Machine-learning estimates, not calculations

Ba(110) on Al2O3(11−20) (corundum structure) was studied in ML-predicted r2SCAN+rVV10 (remark: this method failed a lab check: a work of adhesion's change between two substrates), where its work of separation equals 1.3 J/m².

CsCl-type NdCd (100)/L12 CuAu₃ (110) was studied in ML-predicted r2SCAN+rVV10, where its work of separation equals 3.3 J/m².

Within ML-predicted r2SCAN+rVV10, α-Pt₂Si (101)/rhombohedral KLaO₂ (10-14) (remark: this method failed a lab check: work of separation) is found to have a work of separation of 1 J/m².

Within ML-predicted r2SCAN+rVV10, a film of Os (0001) on O-ended PtCoO₂ (0001) (remark: this method has passed no lab check, and failed one on pairs that react) is found to have a work of separation of 3.3 J/m².

Within ML-predicted r2SCAN+rVV10, fcc Co (111)/cubic Ir₃Ge₇ (110) is found to have a work of separation of 3.3 J/m².

Within ML-predicted r2SCAN+rVV10, Fm-3m Cu(100) on I-42d CuBSe2(101) (remark: this method failed a lab check: work of separation) is found to have a work of separation of 1.7 J/m².

cementite-type Cr₃C (001)/orthorhombic MgSiN₂ (100) was studied in ML-predicted r2SCAN+rVV10 (remark: this method failed a lab check: work of separation), where its work of separation equals 3.9 J/m².

hexagonal VB₂ (10-12)/cubic KCl (100) was studied in ML-predicted r2SCAN+rVV10 (remark: this method failed a lab check: work of separation), where its work of separation equals 0.7 J/m².